Within ML-hybrid DFT (HSE06), KInMo₃O₈ (#156) is found to have a refractive index of 2.31.

Fe₁₂CuTeH₆O₁₆ (#2) was studied in ML-hybrid DFT (HSE06), where its refractive index equals 2.21.

Within ML-hybrid DFT (HSE06), HgInSeI (#156) is found to have a refractive index of 2.53.

Ag₂Cr₂TeS₆ (#12) was studied in ML-hybrid DFT (HSE06), where its refractive index equals 2.99.

Within ML-hybrid DFT (HSE06), SrZn2O3 (Immm) is found to have a refractive index of 1.97.

Within ML-hybrid DFT (HSE06), LaGaBi₂O₆ (#148) is found to have a refractive index of 2.24.

Li₂Ho₅Tl₃S₁₀ (#166) was studied in ML-hybrid DFT (HSE06), where its refractive index equals 2.44.

EuY₅TaClO₁₁ (#14) was studied in ML-DFT (r2SCAN), where its refractive index equals 2.07.